Machine-learning estimates for materials that may not exist:

With ML-HSE06 + SOC, we obtain for the AlAs₀.₄₃₇₅P₀.₅₆₂₅–In₀.₁₂₅Ga₀.₈₇₅As₀.₅₆₂₅P₀.₄₃₇₅ heterointerface, coherently strained to (001)-oriented GaAs (remark: this method failed a lab check) a barrier height for electrons going from AlAs₀.₄₃₇₅P₀.₅₆₂₅ to In₀.₁₂₅Ga₀.₈₇₅As₀.₅₆₂₅P₀.₄₃₇₅ of 0.3 eV.
With ML-r2SCAN with HSE06 band edges, we obtain for antisite F on the Se sublattice (F_{Se}) in monoclinic LiHfSe₂F (No. 11) (remark: further charges may be stable) a (+/0) thermodynamic transition level above the valence band edge of 2.0 eV.
Calculations on a rhombohedral YLiO₂(011̄2) slab (No. 166) with ML-r2SCAN yield a valence band maximum below the vacuum level of 5.0 eV.
Calculations on triclinic YHf₆VO₁₆ (No. 1) with ML-r2SCAN yield a shear modulus of 77 GPa.
Calculations on MgF₂ (101)/SiGe (110) with ML-r2SCAN+rVV10 with HSE06 band edges yield a barrier height for holes going from MgF₂ to SiGe of -6.5 eV.
With ML-r2SCAN, we obtain for amorphous SiO2/HfO2 with an oxide layer of 75% Ag and 25% Ce (remark: a learned potential made the glass; this method failed a lab check; the HfO2 is largely crystalline) a threshold voltage shift of -0.78 V.
Calculations on triclinic Bi₂SnO₅ (No. 1) with ML-r2SCAN+rVV10 yield a ΔHf of -1.5 eV/atom.
Calculations on orthorhombic Zr₂CuB (No. 63) with ML-r2SCAN yield a shear modulus of 60 GPa.
With ML-r2SCAN+rVV10 with HSE06 band edges, we obtain for Fm-3m CaF2(111) on R-3m RbTbS2(0001) (remark: 4f levels left out) a barrier height for holes going from CaF₂ to RbTbS₂ of -7.0 eV.
Calculations on a neutral Li vacancy (V_{Li}) in rhombohedral LiSbSe (No. 146) (Li-rich growth conditions) with ML-r2SCAN+rVV10 yield a formation energy E_f of 2.5 eV.
Calculations on triclinic MgTi₂Ni₈SnPt (No. 2) with ML-r2SCAN, quasi-harmonic to first order yield an αV/3 at 300 K (r2SCAN) of 12 10⁻⁶/K.
Calculations on an a-Sc₂Si₂Te₇/GaN stack with ML-r2SCAN with hybrid band edges (remark: a learned potential made the glass; this method failed a lab check) yield a conduction-edge offset (barrier for electrons) of 1.2 eV.
With ML-r2SCAN, we obtain for amorphous S78Mg15Sc7 oxide (remark: a learned potential made the glass) an energy of formation per atom of -2.3 eV/atom.
With ML-r2SCAN, we obtain for amorphous W₀.₈₁Hf₀.₁₉ alloy (remark: a learned potential made the glass) a density ρ of 16.6 g/cm^3.
With ML-r2SCAN+U, we obtain for a monoclinic Y₂CuNiO₆(001) slab (No. 14) (from the bulk band edges) a valence band maximum below the vacuum level of 5.3 eV.
Calculations on bilayer NbOsO4 with ML-r2SCAN+rVV10 (remark: this method failed a lab check) yield an interlayer separation energy of 0.45 J/m^2.